Estimated by a model fitted to DFT

zinc-blende ZnS (F-43m), F_S-C_i complex; estimated HSE06; pair binding energy (F_S(+1) + C_i(+1) → F_S–C_i(+2)): 0.64 eV
silicon, complex of Fe at an interstitial site and one Li atom in an interstitial position at nearest-neighbour separation; estimated HSE06; binding energy when E_F lies at the conduction band's bottom: 0.17 eV
4H-SiC, As_C-Co_i complex; surrogate HSE06 (remark: shallow levels aren't counted); distance of the +1/0 level below the conduction band: 0.63 eV
β-Ga2O3, La substituting for Ga next to a F atom at an interstitial site; surrogate HSE06; charge-conserving binding energy for La_Ga(0) + F_i(-1) → La_Ga–F_i(-1): 0.74 eV
ZrN (Fm-3m), In on the Zr site paired with a Zr vacancy, rock-salt; ML-predicted r2SCAN; migration barrier: 3.86 eV
polar orthorhombic HfO2, Ta on Hf's site next to interstitial Na; ML-predicted HSE06; stabilization energy of the pair in Ta_Hf(0) + Na_i(+1) → Ta_Hf–Na_i(+1): 0.21 eV
α-quartz SiO2 (P3221), Y-on-Si substitution as a nearest neighbour of Mg at a site normally held by Si; ML-HSE06 (remark: shallow levels aren't counted); transition level above valence band (-1/-2): 4.31 eV
orthorhombic Si2N2O, complex of a Cl atom occupying a N site and substitutional Sc on the Si sublattice; ML-HSE06; charge-conserving binding energy for Cl_N(+2) + Sc_Si(-1) → Cl_N–Sc_Si(+1): 2.26 eV